These calculated values have been blurred a little, so none is exact.

Estimated E<sub>bind</sub> (energy cost of separating the pair) for neutral defects for Mg on Cu's site next to Zn on Cu's site in Cu2O (Pn-3m) (remark: the host may rearrange around Mg_Cu–Zn_Cu(0)) (approximate HSE): 0.75 eV.
Next is a La–S defect pair (La<sub>Hf</sub>–S<sub>O</sub>) in monoclinic hafnium dioxide (P2<sub>1</sub>/c, #14) (remark: the host may rearrange around La_Hf–S_O(+7); La_Hf–S_O(+7) may not be converged; the host may rearrange around La_Hf(+2); S_O(+8) may not be converged; a level of La_Hf–S_O may be missing), where approximate HSE puts the E<sub>bind</sub> (energy cost of separating the pair) for Fermi level at the host's own trapped hole's level at about 0.1 eV.
System: a C–Ga defect pair (C<sub>Al</sub>–Ga<sub>Al</sub>) in corundum (aluminium oxide) (remark: C_Al–Ga_Al(-1) has rearranged away from the named sites); functional: approximate r²SCAN; metastable transition level ε(-1/-2) measured from the VBM: about 5.64 eV.
This section concerns P42/mnm TaO2(110) on C2/c CaAl4O7(100) (remark: this method failed a lab check: work of separation), whose ideal work of separation (W<sub>sep</sub>) in approximate r2SCAN+rVV10 is 1.21 J/m^2.
For a system consisting of Al_Si at the a-Ti<sub>0.50</sub>Si<sub>0.50</sub>/Si contact (sample 7, plane 2, site 3, neighbours: 1 Ti, 4 Si), the approximate r2SCAN (Ansatz, on VASP's structure) electron Schottky barrier shift Δφ<sub>Bn</sub> is about 0.29 eV.
We consider a WSi<sub>2</sub>N<sub>4</sub>/WSeS heterobilayer (remark: this method failed a lab check: barrier for holes), for which the approximate r2SCAN+rVV10 with HSE06 band edges E<sub>v</sub>(WSeS) - E<sub>v</sub>(WSi<sub>2</sub>N<sub>4</sub>) is 0.2 eV.
The approximate r²SCAN minimum computed energy of the pair at 4.49 Å relative to the pair at its shortest separation (total charge -2) for Li on Ga's site next to S on O's site in β-Ga2O3 (C2/m) is 0.42 eV.
For a Nb–O defect pair (Nb<sub>Zr</sub>–O<sub>i</sub>) in monoclinic zirconium oxide, we find the approximate HSE E<sub>bind</sub> (energy cost of separating the pair) for neutral defects to be about 1.1 eV.
Estimated GB segregation free energy for Na dissolved in Co (hcp) at 600 K (approximate r²SCAN): about -0.7 eV.
Evaluating the E<sub>seg</sub> (relative to bulk Al<sub>0.25</sub>Ga<sub>0.75</sub>N) for Se incorporated on the N sublattice at the Al<sub>0.25</sub>Ga<sub>0.75</sub>N-on-GaN(0001) interface (incorporated dose: 2.85x10^14 at/cm2) with approximate r²SCAN gives -0.2 eV.
For P-3m1 PtTe2(0001) on Imma MgB7(001) (remark: this method failed a lab check: a barrier's change between two metals on one substrate), approximate r2SCAN+rVV10 with HSE06 band edges gives the n-SBH as about 0.4 eV.
Note that the approximate r2SCAN+rVV10 with HSE06 band edges E<sub>v</sub>(WTeSe) - E<sub>v</sub>(Mo<sub>0.75</sub>W<sub>0.25</sub>S<sub>2</sub>) for Mo0.75W0.25S2 on WTeSe (remark: this method failed a lab check: barrier for holes) is about 0.68 eV.
Entry for a S–Y defect pair (S<sub>O</sub>–Y<sub>Hf</sub>) in monoclinic hafnium dioxide (remark: a level of S_O–Y_Hf may be missing): approximate HSE metastable transition level ε(0/-1) measured down from the CBM = about 3.70 eV.
In the approximate r²SCAN description of a Lu–N defect pair (Lu<sub>Hf</sub>–N<sub>O</sub>) in m-hafnium dioxide, the minimum computed energy of the pair at 4.6 Å relative to the pair at its shortest separation (total charge -2) is about -0.58 eV.
